# Learned estimates of DFT results for known or invented materials

TaN(10-10) (P-6m2) contact on ZnSe(110) / ML-r2SCAN+rVV10 with HSE06 band edges (remark: this method failed a lab check) / n-type Schottky barrier 1.51 eV
TiAlLa3Se7 (space group P6_3), neutral aluminum vacancy defect (VAl), aluminum chemical potential at its upper limit / ML-r2SCAN meta-GGA / E_f 2.29 eV
LaGa2(0001) contact on CaO2H2(0001) / ML-r2SCAN+rVV10 with HSE06 band edges (remark: this method failed a lab check) / n-type Schottky barrier 0.96 eV
NiSi2(110)–SnS monolayer interface / ML-r2SCAN+rVV10 / ideal work of separation (unrelaxed) 0.62 J m-2
AgCa2LiP2 (space group P-1) / ML-r2SCAN+rVV10 / estimated band gap 1.05 eV
RuCu3La2 (space group P6_3/mmc) / ML-r2SCAN meta-GGA / shear modulus μ 20.6 GPa
Y3La on amorphous ZrO2 / ML-r2SCAN meta-GGA (remark: a learned potential made the glass) / work of separation W_sep without relaxation 4.52 J m-2
Mo6ScHfY18P2O43 (space group P-1) / ML-r2SCAN+U / hole effective mass mh* 14.0 m0
CsCo3O6 (space group C2/m), (001) surface / ML-r2SCAN meta-GGA / surface formation energy 0.41 J m-2
InSb(110)/SiS2(010) heterojunction / ML-r2SCAN+rVV10 with HSE06 band edges / valence band offset Ev(InSb) − Ev(SiS2) 2.36 eV
BeSiN2(010)/CsS(011) heterojunction / ML-r2SCAN+rVV10 with HSE06 band edges / valence band offset Ev(BeSiN2) − Ev(CsS) -2.53 eV
InAlAs (In content 18.75%)/In0.375Al0.5Ga0.125As interface, (001) orientation, at the in-plane lattice constant of InP / ML-HSE06 + SOC (remark: this method failed a lab check) / conduction band offset Ec(In0.375Al0.5Ga0.125As) − Ec(In0.1875Al0.8125As) -0.25 eV